Thanks — so Hf2MgZn2GeN6 has an ML-estimated electronic permittivity of 5.3, right?
For comparison, CsBa2Nb3S10 has an ML-estimated E_g of 1.56 eV.
Yes — the room-temperature ML-estimated volume resistivity of Zr0.2Hf0.8C0.967 is 32 μΩ cm.
CsSn0.6Ge0.4Br3 (R3m)    ML-estimated lattice constant a    9.3 Å
Key facts about Ag2HgGeSe4
• ML-estimated bandgap: 0.76 eV
Property summary for Ce2SeO2: ML-estimated fundamental band gap, 2.4 eV.
What's the ML-estimated band gap E_g of Al0.3As0.2P0.8Ga0.7? It's 2.25 electronvolts.
HoS12 is characterized by an ML-estimated indentation hardness of 1.14 GPa.